| formula | theory | remark | formation energy E_f [eV atom⁻¹] |
|---|---|---|---|
| non-crystalline TiLaTeOx (Ti:La:Te = 69:17:14) | ML-r2SCAN meta-GGA | a learned potential made the glass | -2.7 |
| non-crystalline As–Sb (19 at.% As and 81 at.% Sb) | ML-r2SCAN+D3 | a learned potential made the glass | 0.0 |